ML estimates (not first-principles results):

ML-r²SCAN0 run on MgMn2Ni11O13 in Amm2 finished: formation energy = -1.46 eV per atom
ML-r²SCAN with HSE06 band edges run on TaFeAs in F4̄3m, Si incorporated on the As sublattice (Si_As), at the allowed chemical potentials that minimize its formation energy (remark: further charges may be stable) finished: formation energy with Fermi level in mid gap = 0.55 eV
ML-r²SCAN+U run on LiFe(SeO₃)₂ in P2₁/c, neutral Fe vacancy (V_Fe), Fe-rich finished: formation energy = 7.69 eV
ML-LDA run on SrCa₂Be₂ZnSi₃(112) in Cmcm finished: work function = 3.73 eV